Machine-learning estimates, not calculations

Within ML-estimated r²SCAN+rVV10, Ba₃SnO(111) [Pm3̄m]/Si₃Ge(110) [P4̄m2] [diamond structure (100)] (remark: this method failed a lab check: work of separation) is found to have a work of separation of 1.9 J/m^2.
a Ca(111)/TaN(101̄0) (tungsten carbide structure) stack was studied in ML-estimated r²SCAN+rVV10 (remark: this method has passed no lab check, and failed one on pairs that react), where its work of separation equals 2.3 J/m^2.
Cu₃Sn(021) [Pmmn]/AcH₂(111) [Fm3̄m] was studied in ML-estimated r²SCAN+rVV10, where its work of separation equals 1.7 J/m^2.
V₂C(010) [Pbcn]/Cu₆Sn₅(110) [C2/c] was studied in ML-estimated r²SCAN+rVV10, where its work of separation equals 3.2 J/m^2.
Gd₂BiO₂(001) [I4/mmm]/Ti₂AlN(0001) [P6₃/mmc] was studied in ML-estimated r²SCAN+rVV10, where its work of separation equals 3.2 J/m^2.
Within ML-estimated r²SCAN+rVV10, TbAs(100) [Fm3̄m]/RbI(110) [Fm3̄m] (remark: this method failed a lab check: work of separation) is found to have a work of separation of 0.3 J/m^2.
Pa-3 CuS2(110) on I-42d CuInSe2(110) was studied in ML-estimated r²SCAN+rVV10 (remark: this method failed a lab check: work of separation), where its work of separation equals 0.9 J/m^2.
Within ML-estimated r²SCAN+rVV10, NbTe₄(110) [P4/mcc]/TaC(100) [Fm3̄m] is found to have a work of separation of 0.8 J/m^2.
MoN(101̄0) [P6₃mc]/NaBr(100) [Fm3̄m] was studied in ML-estimated r²SCAN+rVV10 (remark: this method failed a lab check: work of separation), where its work of separation equals 0.7 J/m^2.
CaCl₂(010) [Pnnm]/Cu₂CdGeSe₄(001) [I4̄2m] was studied in ML-estimated r²SCAN+rVV10, where its work of separation equals 0.3 J/m^2.
ZnO(112̄0) [P6₃mc]/GdScO₃(001) [Pnma] was studied in ML-estimated r²SCAN+rVV10, where its work of separation equals 1.8 J/m^2.
Within ML-estimated r²SCAN+rVV10, P4/mbm V3B2(110) on Pm-3m HfIr3(100) is found to have a work of separation of 6.3 J/m^2.
Within ML-estimated r²SCAN+rVV10, NaYS₂(0001) [R3̄m]/AgCd₂GaS₄(010) [Pmn2₁] is found to have a work of separation of 0.6 J/m^2.
Within ML-estimated r²SCAN+rVV10, WP₂(111) [Cmc2₁]/Pt₂Si₃(101̄0) [P6₃/mmc] is found to have a work of separation of 2.2 J/m^2.
InS(010) [Pnnm]/Sr₂PdO₃(101) [Immm] was studied in ML-estimated r²SCAN+rVV10, where its work of separation equals 0.7 J/m^2.
Al(110) [Fm3̄m]/CaCd₂Sb₂(0001) [P3̄m1] was studied in ML-estimated r²SCAN+rVV10 (remark: this method failed a lab check: work of separation), where its work of separation equals 0.9 J/m^2.